ML estimates for known or invented materials (not simulated directly):

InGa3B4O12 [R-3]
functional: ML-r2SCAN0
static permittivity: 9.5

LiHoS2 [Fd-3m], (311) surface, from the bulk band edges
functional: ML-DFT-HSE06
remark: 4f levels left out
ionization energy: 5.94 eV

single-layer MoSi2N4/Ag (110)
functional: ML-r2SCAN+rVV10
unrelaxed work of separation: 0.43 J/m²

Cr2Np3Cs2Br15 [P2_1/m]
functional: ML-DFT-HSE06
electronic permittivity: 3.65